- BaMg2SnTe4 (space group I222): ML-r2SCAN+rVV10 shear modulus 13.7 GPa
- Li8N2Po (space group I41md): ML-DFT-HSE06 electronic permittivity 5.70
- HfNbV (space group Imma): ML-DFT-r2SCAN formation energy 0.07 eV/atom
- Sr4GeBTe3N (space group Imm2), (013) surface: ML-r2SCAN+rVV10 surface energy 0.56 J/m2
- Sr16MgIn42Ag3Au7 (space group Cmc21): ML-DFT-r2SCAN shear modulus 24.3 GPa
- cubic aluminum (110)/monoclinic scandium tantalate (010): ML-r2SCAN+rVV10 with HSE06 band edges (remark: this method failed a lab check) electron barrier 0.79 eV
- orthorhombic lead zirconate (001) with an orthorhombic strontium zinc oxide (001) overlayer: ML-r2SCAN+rVV10 (remark: this method failed a lab check) work of separation 1.79 J/m²
- Sn3As2O (space group P-3m1): ML-DFT-r2SCAN plasma frequency 5.72 eV
- CrB2H4N3O3 (space group P-1): ML-DFT-HSE06 electronic permittivity 3.20
- BeIn4O7 (space group C2/c): ML-DFT-r2SCAN formation energy -1.88 eV/atom
- barium monosilicide contact to gallium nitride (0001): ML-r2SCAN with HSE06 band edges (remark: this method failed a lab check) electron barrier 0.35 eV
- Y12OIn3 (space group P4/mmm): ML-DFT-r2SCAN bulk modulus 54 GPa
- interface of β-(Al0.625Ga0.375)2O3 with β-(Al0.25Ga0.75)2O3 on β-Al0.75In0.5Ga0.75O3(010): an ML model of a dielectric-dependent hybrid + SOC (remark: this method failed a lab check) electron barrier from the first layer into the second -0.77 eV
- Ba3ZrSi2O9 (space group P21/c), K on Ba's site: ML-r2SCAN with HSE06 band edges (remark: further charges may be stable) transition level above valence band (+1/0) 0.46 eV
- Y2ThRu3 (space group P4/mmm), (001) surface plane: ML-RPBE adsorption energy of N by RPBE -1.22 eV
- Zn2Si2SbP3 (space group C2), (40-1) surface plane: ML-DFT-r2SCAN surface energy 0.85 J/m2
- amorphous Ti19.7Si14.2O62.8N3.3: ML-DFT-HSE06 (remark: a learned potential made the glass) predicted gap with tail states 3.74 eV
- Cd3ZnTe4 (space group I-42m), Zn-site Al: ML-r2SCAN+rVV10 with HSE06 band edges (remark: further charges may be stable) transition level above valence band (+1/0) 1.71 eV
- MgCd2Te3 (space group Imm2): ML-DFT-r2SCAN predicted band gap 1.74 eV
- Ba6Sr9Ga10Sb20 (space group I41/amd): ML-r2SCANh electronic permittivity 11.1
- LiPbF3 (space group R3c): ML-DFT-HSE06 predicted band gap 5.89 eV
- a-SiO2 with a crystalline Nb3Ru overlayer: ML-DFT-r2SCAN (remark: a learned potential made the glass) unrelaxed work of separation 2.17 J/m²
- Td-MoTe2/tungsten disulfide monolayer contact: ML-r2SCAN+rVV10 with HSE06 band edges (remark: this method failed a lab check) electron barrier 0.95 eV
- cubic beryllium telluride (110)/tetragonal dysprosium oxytelluride (103) heterojunction: ML-r2SCAN+rVV10 with HSE06 band edges (remark: 4f levels left out) valence offset (film less substrate) 0.28 eV
- Ge2TeSe (space group Pm): ML-r2SCANh (remark: without LO-TO splitting) highest zone-center phonon frequency 180 cm-1
- CoAs (space group Pnma), (001) surface plane: ML-DFT-r2SCAN work function 4.94 eV
- Y5Rh4Pt (space group P4/mmm): ML-DFT-r2SCAN bulk modulus 117 GPa
- PaOsGe (space group Pnma), (100) surface plane: ML-DFT-r2SCAN surface energy 1.75 J/m2
- Ac3Ti5SiN5 (space group Pmm2): ML-DFT-r2SCAN shear modulus 62 GPa
- tetragonal chromium dioxide (110)/monoclinic PbTi3O7 (001): ML-r2SCAN+rVV10 with HSE06 band edges (remark: this method failed a lab check) electron barrier 2.34 eV
- LaTa3O9 (space group P21/m), vacancy on the Ta sublattice, in the growth that favours it most: ML-r2SCAN with HSE06 band edges (remark: further charges may be stable) formation energy with Fermi level in mid gap 5.22 eV
- Sr3YSb3 (space group Cmce), Y-site Mn: ML-r2SCAN+rVV10 with HSE06 band edges (remark: further charges may be stable) transition level above valence band (0/-1) 0.21 eV